Compound & Symmetry & Case & Method & Remark & Result \\
\hline
GaAl2P3 & Cc, no. 9 & Si atom occupying a P lattice site, in the growth that favours it most & ML-r2SCAN with HSE06 band edges & further charges may be stable & defect formation enthalpy with the Fermi energy at midgap 1.17 eV \\
PdHfO4 & C2/m, no. 12 & - & ML-HSE06 & - & ion-clamped dielectric constant 5.35 \\
Ca2SrCdCl8 & C2/c, no. 15 & - & ML-r2SCAN+rVV10 & - & electron effective mass m* 0.66 m0 \\
indium phosphide/GaAsSb (68.75% Sb) heterojunction, strained to InP (001) & - & - & ML-HSE06 + spin-orbit coupling & this method failed a lab check & electron barrier from InP into GaAs0.3125Sb0.6875 0.26 eV \\
alpha-Cr & - & dilute limit of Au doping & ML-r²SCAN & - & enthalpy of dissolution of the solute from its elemental form 1.01 eV \\
germanium selenide monolayer/cobalt disilicide (110) & - & - & ML-r2SCAN+rVV10 & - & unrelaxed work of adhesion 1.85 J m⁻² \\
CsRbZn2As2 & P-3m1, no. 164 & - & ML-r2SCAN+rVV10 & - & effective mass of a hole (m*h) 0.39 m0 \\
glassy SiYAlON (36.9 at.% Si, 3.9 at.% Y, 2.1 at.% Al, 5.7 at.% O and 51.4 at.% N) & - & - & ML-r2SCAN+rVV10 & a learned potential made the glass & modulus of elasticity in tension 223 GPa \\
tetragonal barium titanate (110) grown on cubic cesium chloride (110) & - & - & ML-r2SCAN+rVV10 with HSE06 band edges & - & hole barrier from BaTiO3 into CsCl 1.02 eV \\
amorphous Si58La38Ti4 oxide & - & - & ML-HSE06 & a learned potential made the glass & estimated Eg (with band tails) 5.34 eV \\
MgGeF6 & I4/mmm, no. 139 & - & ML-HSE06 & - & estimated band gap Eg 8.06 eV \\
a-Y0.7Ba0.3O1.16N0.13/gallium nitride interface & - & - & ML-r2SCAN with hybrid band edges & a learned potential made the glass; this method failed a lab check & electron barrier from GaN into Y0.7Ba0.3O1.16N0.13 1.05 eV \\
HfSe2 & P-3m1, no. 164 & N atom occupying a Se lattice site & ML-HSE06 & further charges may be stable & charge-state transition level (0/-) referenced to the VBM 0.00 eV \\
C4H9N9O5 & P21 & - & ML-r2SCAN, quasi-harmonic to first order & - & αV/3 at 300 K (r2SCAN) 24.4 ppm/K \\
In0.125Ga0.875As0.625Sb0.375/InAlAs (56.25% In) heterojunction, strained to InP (001) & - & - & ML-HSE06 + spin-orbit coupling & this method failed a lab check & hole barrier from In0.125Ga0.875As0.625Sb0.375 into In0.5625Al0.4375As 0.59 eV \\
monolayer PtSe2 on Au(110) & - & - & ML-r2SCAN+rVV10 with HSE06 band edges & this method failed a lab check & Schottky barrier Φn 0.79 eV \\
TiGe4Te5 & Cm, no. 8 & (110) surface & ML-r²SCAN & - & valence band maximum below the vacuum level 4.76 eV \\
glassy SiLaTaON (21.8 at.% Si, 12.2 at.% La, 1.8 at.% Ta, 59.7 at.% O and 4.5 at.% N) & - & - & ML-HSE06 & a learned potential made the glass & estimated Eg (with band tails) 5.02 eV \\
AgNi2S4 & Fd-3m, no. 227 & (331) surface & ML-r²SCAN & - & E_surf 0.69 J m⁻² \\
a-ZrO2/Zr3In interface & - & - & ML-r²SCAN & a learned potential made the glass & unrelaxed W_sep 3.43 J m⁻² \\
Sr7Ga9Fe2Si14 & P-1, no. 2 & - & ML-r²SCAN & - & ħω_p 1.99 eV \\
Zr2TiAl3 & Cmcm, no. 63 & (110) surface & ML-r²SCAN & - & E_surf 1.91 J m⁻² \\
Ba2Pt2Ag & Immm, no. 71 & (010) surface & ML-RPBE & - & nitrogen adsorption energy calculated with the RPBE functional 1.11 eV \\
Na3ZnAlSi2O8 & P21212, no. 18 & (001) surface, from the bulk band edges & ML-r²SCAN & - & valence band maximum below the vacuum level 6.06 eV \\
a-SiO2/a-HfO2 interface with Ag–P oxide interlayer (cation ratio 75:25) & - & - & ML-r²SCAN & a learned potential made the glass; this method failed a lab check; the HfO2 is largely crystalline & Vt shift -0.903 V \\
Na3Y2USe6 & C2/m, no. 12 & - & ML-r2SCAN+rVV10 & - & estimated band gap Eg 0.39 eV \\
glassy LaSiTaON (18.6 at.% La, 16.6 at.% Si, 4.4 at.% Ta, 36.8 at.% O and 23.5 at.% N) & - & - & ML-r²SCAN & a learned potential made the glass & form. energy -2.55 eV/atom \\
Tb2MgTe4 & C2/m & (001) surface & ML-r2SCAN+rVV10 & - & E_surf 0.44 J m⁻² \\
α-BaCu2Se2 (101) grown on rhombohedral alumina (0001) & - & - & ML-r2SCAN+rVV10 with HSE06 band edges & - & hole barrier from BaCu2Se2 into Al2O3 3.44 eV \\
F-43m ZnTe(110) on I4/mmm Li2CN2(213) & - & - & ML-r2SCAN+rVV10 & this method failed a lab check & work of separation per unit area 0.29 J m⁻² \\
LaAuSnTe3 & Cmcm & - & ML-r2SCAN+rVV10 & - & estimated band gap Eg 0.47 eV \\
orthorhombic BaSiN2 (010) grown on tetragonal copper gallium sulfide (103) & - & - & ML-r2SCAN+rVV10 with HSE06 band edges & - & hole barrier from BaSiN2 into CuGaS2 0.80 eV \\